Estimated by a model fitted to DFT

film of K2PtCl4 (201) on t-HfO2 (100) by ML-predicted r2SCAN+rVV10 => interfacial work of separation 0.59 J m-2
film of Y$_{2}$BiO$_{2}$ (101) on tetragonal BaTiO$_{3}$ (210) by ML-predicted r2SCAN+rVV10 (remark: this method failed a lab check: work of separation) => interfacial work of separation 1.7 J m-2
film of Nb$_{3}$Si$_{2}$ (110) on VP (10$\bar{1}$0) by ML-predicted r2SCAN+rVV10 => interfacial work of separation 3.95 J m-2
Pm-3m YPt3(110) on I-42d CuInS2(101) by ML-predicted r2SCAN+rVV10 (remark: this method failed a lab check: work of separation) => interfacial work of separation 2.27 J m-2
film of FeCo (110) on Na$_{2}$O (110) by ML-predicted r2SCAN+rVV10 (remark: this method failed a lab check: work of separation) => interfacial work of separation 1.37 J m-2
film of Y$_{3}$Ge$_{4}$ (001) on CuBr (110) by ML-predicted r2SCAN+rVV10 (remark: this method failed a lab check: work of separation) => interfacial work of separation 1.32 J m-2
P63/mmc Sr(10-11) on P63mc GaN(10-10) by ML-predicted r2SCAN+rVV10 (remark: this method failed a lab check: work of separation) => interfacial work of separation 1.84 J m-2
film of TaN (10$\bar{1}$0) (P$\bar{6}$2m) on HoMg (110) by ML-predicted r2SCAN+rVV10 => interfacial work of separation 3.78 J m-2
film of TbTe (100) on Ba$_{2}$CaWO$_{6}$ (001) by ML-predicted r2SCAN+rVV10 (remark: this method failed a lab check: work of separation) => interfacial work of separation 1.24 J m-2
P-6m2 WN(10-12) on Pm-3m ThTe(110) by ML-predicted r2SCAN+rVV10 => interfacial work of separation 2.92 J m-2
Fddd Ag2SeO4(011) on Fm-3m RbH(110) by ML-predicted r2SCAN+rVV10 => interfacial work of separation 1.5 J m-2
film of TiC (100) on CaMg$_{2}$N$_{2}$ (0001) by ML-predicted r2SCAN+rVV10 (remark: this method failed a lab check: work of separation) => interfacial work of separation 1.4 J m-2